Surrogate-model predictions

ML-predicted r²SCAN+rVV10 run on R-3m Sr2NBr(10-11) with a P4/mmm TaRu(101) overlayer (remark: this method failed a lab check: work of separation) finished: work of separation = 0.93 J/m²
ML-predicted r²SCAN+rVV10 run on Pm-3m ZrRh3(110) with a Cmcm Zr3AlN(001) overlayer finished: work of separation = 4.66 J/m²
ML-predicted r²SCAN+rVV10 run on Cmcm Ca3VN3(001) with a Cc Cu2GeSe3(010) overlayer finished: work of separation = 1.66 J/m²
ML-predicted r²SCAN+rVV10 run on Pm-3m FeCo(110) on P63/mmc SrAgP(10-10) (remark: this method failed a lab check: work of separation) finished: work of separation = 1.7 J/m²
ML-predicted r²SCAN+rVV10 run on Fm-3m GdSb(100) with a P63/mmc ZrNi3(10-10) overlayer finished: work of separation = 2.51 J/m²
ML-predicted r²SCAN+rVV10 run on P3121 BeF2(10-10) with a R-3m PtCoO2(01-12) overlayer (remark: this method failed a lab check: work of separation) finished: work of separation = 0.87 J/m²
ML-predicted r²SCAN+rVV10 run on R-3m Bi4Se3(0001) with an I4/mmm NbPd3(112) overlayer finished: work of separation = 1.41 J/m²
ML-predicted r²SCAN+rVV10 run on Fm-3m YH2(110) with a P-31c Ti6O(10-10) overlayer finished: work of separation = 2.65 J/m²
ML-predicted r²SCAN+rVV10 run on Pnma SrGd2O4(001) with a P-62m Pd2Si(10-10) overlayer (remark: this method failed a lab check: work of separation) finished: work of separation = 1.46 J/m²
ML-predicted r²SCAN+rVV10 run on Pm-3m LaPb3(100) on P63/mmc Ti(0001) finished: work of separation = 2.6 J/m²
ML-predicted r²SCAN+rVV10 run on P-3m1 Ge2As2Te5(0001) with a Fm-3m Cu(100) overlayer (remark: this method failed a lab check: work of separation) finished: work of separation = 1.3 J/m²
ML-predicted r²SCAN+rVV10 run on P-43m Cu3TaTe4(100) with a Pm-3m TiRu(100) overlayer (remark: this method failed a lab check: work of separation) finished: work of separation = 2.02 J/m²
ML-predicted r²SCAN+rVV10 run on Pnma SrGd2O4(001) with a F-43m VFeSb(110) overlayer finished: work of separation = 1.57 J/m²
ML-predicted r²SCAN+rVV10 run on Pm-3m LuPd(100) on Pna21 MgGeN2(100) (remark: this method failed a lab check: work of separation) finished: work of separation = 2.91 J/m²
ML-predicted r²SCAN+rVV10 run on Fd-3m Si(111) with a P6/mmm AlB2(0001) overlayer (remark: this method failed a lab check: work of separation) finished: work of separation = 2.18 J/m²
ML-predicted r²SCAN+rVV10 run on I-4 BPO4(100) with an I4/mmm In(110) overlayer (remark: this method failed a lab check: work of separation) finished: work of separation = 0.28 J/m²
ML-predicted r²SCAN+rVV10 run on Pnma MoGe2(101) on C2/c Ta2O5(110) (remark: this method failed a lab check: work of separation) finished: work of separation = 1.44 J/m²
ML-predicted r²SCAN+rVV10 run on P-3m1 ZrS2(0001) with a P63/mmc NiSb(10-11) overlayer (remark: this method failed a lab check: work of separation) finished: work of separation = 1.03 J/m²
ML-predicted r²SCAN+rVV10 run on P21/m ZrTe3(10-1) with a Pm-3m TmAu(110) overlayer finished: work of separation = 1.7 J/m²
ML-predicted r²SCAN+rVV10 run on CuAu(101)–Al-terminated LiAlO2(101) interface (remark: this method failed a lab check: a work of adhesion's change between two substrates) finished: work of separation = 1.17 J/m²
ML-predicted r²SCAN+rVV10 run on P42/nmc HfO2(100) with a P-4m2 AlInAs2(100) [zincblende (110)] overlayer finished: work of separation = 1.09 J/m²
ML-predicted r²SCAN+rVV10 run on R-3m LiRhO2(10-14) with a Fm-3m PbTe(100) overlayer finished: work of separation = 0.98 J/m²
ML-predicted r²SCAN+rVV10 run on P4/mmm TiAl(110) with an Im-3m Li(111) overlayer finished: work of separation = 1.78 J/m²
ML-predicted r²SCAN+rVV10 run on CoAl(110)–NbO(110) interface (remark: this method has passed no lab check, and failed one on pairs that react) finished: work of separation = 2.93 J/m²